Surrogate-model predictions

ML-estimated HSE gives Va_{La}-Niᵢ in hexagonal lanthanum(III) oxide in P-3m1, #164 a pair binding energy for neutral pair from neutral constituents (> 0 is attractive) of 5.08 eV. ML-predicted HSE gives I_{O}-Va_{O} in bixbyite indium sesquioxide a pair binding energy for I_{O}••• + Va_{O}•• → (I_{O}-Va_{O})••••• (> 0 is attractive) of -0.92 eV. surrogate HSE gives As_{Si}-Mnᵢ in c-elemental silicon a pair binding energy for Fermi energy at mid-gap (> 0 is attractive) of -0.3 eV. surrogate HSE gives a substitutional Si impurity at the B site next to vanadium at an interstitial site in h-boron nitride in P6₃/mmc, #194 a pair binding energy for neutral pair from neutral constituents (> 0 is attractive) of 2.53 eV. ML-predicted HSE predicts that Mg on Si's site next to a vacancy of Si in alpha-quartz SiO2 in P3221 (remark: shallow levels aren't counted) has a charge-state transition level (4-/5-) referenced to the VBM of 6.52 eV. ML-predicted HSE gives Si on O's site next to a vacancy of Cu in Cu2O in Pn-3m a pair binding energy for Fermi energy at the valence band edge (> 0 is attractive) of 2.02 eV. surrogate r²SCAN gives Cu diffusing interstitially in 3C-carborundum in F-43m, #216 (neutral) a migration barrier of 1.44 eV. ML-estimated HSE predicts that In_{Zr}-Va_{O} in hafnium zirconate (HfZrO₄) in Pc, #7 (an ordered alloy) has a pair binding energy for In_{Zr}′ + Va_{O}•• → (In_{Zr}-Va_{O})• (> 0 is attractive) of 0.87 eV. ML-estimated HSE gives F_{O}-Znᵢ in wurtzite zinc(II) oxide in P6₃mc, #186 a pair binding energy for F_{O}• + Znᵢ•• + 2 e⁻ → (F_{O}-Znᵢ)• (> 0 is attractive) of -0.36 eV. ML-HSE predicts that P_{Ge}-Clᵢ in germanium-I has a pair binding energy for P_{Ge}• + Clᵢ× → (P_{Ge}-Clᵢ)• (> 0 is attractive) of 0.31 eV. surrogate HSE predicts that a substitutional W impurity at the Hf site next to vanadium at an interstitial site in monoclinic hafnium dioxide (remark: shallow levels aren't counted) has a charge-state transition level (+/0) under the CBM of 1.76 eV. surrogate HSE gives a substitutional In impurity at the Zn site next to vanadium at an interstitial site in cubic zinc(II) sulfide a pair binding energy for In_{Zn}× + vanadiumᵢ× → (In_{Zn}-vanadiumᵢ)× (> 0 is attractive) of 0.82 eV.